Estimates, from a fitted model

Recall: the ML-estimated bulk modulus of CrGeS3 is 43.8 GPa.

Recall: the ML-estimated bulk modulus of K2Ce3I2O12 is 54 GPa.